{"compound": "Ga-Sc compound GaSc₅", "space_group": "Cmmm, no. 65", "method": "ML-r2SCAN meta-GGA", "D(EF) with spin-orbit interaction [per eV per atom]": 0.82}
{"compound": "La₂CuHIr₂", "space_group": "P6̄m2, no. 187", "method": "ML-r²SCAN+rVV10", "D(EF) with spin-orbit interaction [per eV per atom]": 0.288}
{"compound": "Ca-Hf-Sn-Pd compound Ca₁₁HfSn₂Pd", "space_group": "Pc, no. 7", "method": "ML-r2SCAN meta-GGA", "D(EF) with spin-orbit interaction [per eV per atom]": 0.509}
{"compound": "Ba-Ni-Ru-Ga compound Ba₂NiRuGa₆", "space_group": "P3̄, no. 147", "method": "ML-r2SCAN meta-GGA", "D(EF) with spin-orbit interaction [per eV per atom]": 0.358}
{"compound": "KFeOs₂O₈ (potassium iron osmium oxide)", "space_group": "C2/m, no. 12", "method": "ML-r²SCAN+U", "D(EF) with spin-orbit interaction [per eV per atom]": 0.326}
{"compound": "Sc₇Pt₂Ge₂ (scandium platinum germanide)", "space_group": "Imm2, no. 44", "method": "ML-r2SCAN meta-GGA", "D(EF) with spin-orbit interaction [per eV per atom]": 0.65}
{"compound": "Sr-Ag-Ti compound SrAg₂Ti₂", "space_group": "I4/mmm, no. 139", "method": "ML-r2SCAN meta-GGA", "D(EF) with spin-orbit interaction [per eV per atom]": 0.69}
{"compound": "Y4SbPTe2", "space_group": "P2/m", "method": "ML-r2SCAN meta-GGA", "D(EF) with spin-orbit interaction [per eV per atom]": 0.401}
{"compound": "PtCo₆Mn₄Sc₄Hf₉", "space_group": "C2/m, no. 12", "method": "ML-r2SCAN meta-GGA", "D(EF) with spin-orbit interaction [per eV per atom]": 0.638}
{"compound": "Sr₂CuInP₂ (strontium copper indium phosphide)", "space_group": "P6̄m2, no. 187", "method": "ML-r²SCAN+rVV10", "D(EF) with spin-orbit interaction [per eV per atom]": 0.079}
{"compound": "Zn8InAg2Au", "space_group": "Fm-3m", "method": "ML-r2SCAN meta-GGA", "D(EF) with spin-orbit interaction [per eV per atom]": 0.253}
{"compound": "CoGaIrPt", "space_group": "Pmmm", "method": "ML-r2SCAN meta-GGA", "D(EF) with spin-orbit interaction [per eV per atom]": 0.365}
{"compound": "Pd-Ir-Cu compound Pd₂Ir₂Cu", "space_group": "P1̄, no. 2", "method": "ML-r2SCAN meta-GGA", "D(EF) with spin-orbit interaction [per eV per atom]": 0.96}
{"compound": "Ba-Ca-Mg compound BaCa₂Mg₃", "space_group": "P4/mmm, no. 123", "method": "ML-r2SCAN meta-GGA", "D(EF) with spin-orbit interaction [per eV per atom]": 0.82}
{"compound": "Ni-Zn-Ga compound Ni₂Zn₃Ga", "space_group": "Cmcm, no. 63", "method": "ML-r2SCAN meta-GGA", "D(EF) with spin-orbit interaction [per eV per atom]": 0.356}
{"compound": "Sc-In-Ga compound Sc₄InGa₁₂", "space_group": "Im3̄m, no. 229", "method": "ML-r2SCAN meta-GGA", "D(EF) with spin-orbit interaction [per eV per atom]": 0.427}